# Properties predicted by machine learning for possibly hypothetical materials (not first-principles results)

With ML-r²SCAN+rVV10, we obtain for the (100) surface of Cu3ZrSe4 (P-43m) a surface energy σ of 0.51 J/m².